## Mg9AlZn4SbSe13 (R-3m), neutral point defect Va_Se, selenium-rich environment
ML-r2SCANh results
defect formation energy: 4.0 eV

## ZrPd3 (P6_3/mmc), neutral point defect Va_Pd, palladium-rich environment
ML-r²SCAN results
defect formation energy: 2.1 eV